Output of a DFT surrogate for possibly hypothetical materials.

cubic GaSc2O4 in Fd-3m, neutral gallium vacancy defect, Ga-rich
functional: ML-r2SCAN+U
ΔEf: -0.45 eV

trigonal TaGa3Ca3Si2O14 in P321, neutral oxygen vacancy defect, O-rich
functional: ML-r2SCAN meta-GGA
ΔEf: 4.79 eV

monoclinic HfScMgN3 in C2/m, neutral nitrogen vacancy defect, N-rich
functional: ML-r2SCAN meta-GGA
ΔEf: 3.52 eV

tetragonal Au2Cu in I4/mcm, neutral copper vacancy defect, Cu-rich
functional: ML-r2SCAN meta-GGA
ΔEf: 0.43 eV